Machine-learning estimates, not calculations

Formula & Theory & Remark & Result \\
\hline
Pb (111)/LaInO$_3$ (100) & ML-estimated r2SCAN+rVV10 & this method failed a lab check: a work of adhesion's change between two substrates & interfacial cleavage energy 0.82 J/m^2 \\
I4/mmm Ba2ZrS4(001) on Fm-3m Cs2TeBr6(100) & ML-estimated r2SCAN+rVV10 & - & work of separation (WoS) 0.18 J/m^2 \\
Ba$_3$SnO (100)/HfRu (110) interface & ML-estimated r2SCAN+rVV10 & - & work of separation (WoS) 1.94 J/m^2 \\
Pm-3m HoRh(110) on Fm-3m CoSi2(110) & ML-estimated r2SCAN+rVV10 & - & work of separation (WoS) 3.37 J/m^2 \\
SnO$_2$ (110)/LiBr (110) interface & ML-estimated r2SCAN+rVV10 & - & work of separation (WoS) 0.86 J/m^2 \\
ThRh$_3$ (110)/GaAs (100) interface & ML-estimated r2SCAN+rVV10 & this method failed a lab check: work of separation & work of separation (WoS) 3.33 J/m^2 \\
WP$_2$ (021)/cubic TaN (100) interface & ML-estimated r2SCAN+rVV10 & - & work of separation (WoS) 2.4 J/m^2 \\
BeO (10$\bar{1}$0)/rhombohedral MoS$_2$ (0001) interface & ML-estimated r2SCAN+rVV10 & - & work of separation (WoS) 0.38 J/m^2 \\
R-3m MoB2(10-11) on I41md TaAs(001) & ML-estimated r2SCAN+rVV10 & - & work of separation (WoS) 4.97 J/m^2 \\
Pm-3m CuAu3(100) on I-42m Cu2HgGeS4(001) & ML-estimated r2SCAN+rVV10 & this method failed a lab check: work of separation & work of separation (WoS) 1.3 J/m^2 \\
Mo$_2$B (211)/Ni$_3$S$_2$ (10$\bar{1}$1) interface & ML-estimated r2SCAN+rVV10 & - & work of separation (WoS) 3.04 J/m^2 \\
ScAs (100)/Co$_2$FeAl (100) interface & ML-estimated r2SCAN+rVV10 & - & work of separation (WoS) 3.67 J/m^2 \\
HfH$_2$ (101)/BaAg$_5$ (10$\bar{1}$0) interface & ML-estimated r2SCAN+rVV10 & - & work of separation (WoS) 1.58 J/m^2 \\
Nb (100)/V$_2$B$_3$ (010) interface & ML-estimated r2SCAN+rVV10 & - & work of separation (WoS) 4.91 J/m^2 \\
Cu$_2$ZnGeTe$_4$ (100)/NiO (100) interface & ML-estimated r2SCAN+rVV10 & - & work of separation (WoS) 0.62 J/m^2 \\
BAs (111)B/K$_3$As (10$\bar{1}$0) interface & ML-estimated r2SCAN+rVV10 & - & work of separation (WoS) 1.23 J/m^2 \\
Pm-3m NbO(110) on Pm-3m VTc(110) & ML-estimated r2SCAN+rVV10 & - & work of separation (WoS) 2.84 J/m^2 \\
Cmcm YGe3(010) on R-3m Sr2NBr(0001) & ML-estimated r2SCAN+rVV10 & this method failed a lab check: work of separation & work of separation (WoS) 0.69 J/m^2 \\
TaN (10$\bar{1}$1) [P$\bar{6}$m2]/Ta$_2$Ni (110) interface & ML-estimated r2SCAN+rVV10 & - & work of separation (WoS) 4.71 J/m^2 \\
Be (10$\bar{1}$0)/Hf$_3$Si$_2$ (100) interface & ML-estimated r2SCAN+rVV10 & - & work of separation (WoS) 3.69 J/m^2 \\
Pm-3m ScRh3(111) on P63/mmc Hf(0001) & ML-estimated r2SCAN+rVV10 & - & work of separation (WoS) 5.17 J/m^2 \\
Sc (0001)/ZrN (110) & ML-estimated r2SCAN+rVV10 & this method has passed no lab check, and failed one on pairs that react & interfacial cleavage energy 3.71 J/m^2 \\
P312 SrGeTeO6(0001) on P63/mmc BN(0001) & ML-estimated r2SCAN+rVV10 & - & work of separation (WoS) 0.32 J/m^2 \\
Ta$_5$N$_6$ (10$\bar{1}$0)/KAlF$_4$ (001) interface & ML-estimated r2SCAN+rVV10 & this method failed a lab check: work of separation & work of separation (WoS) 0.85 J/m^2 \\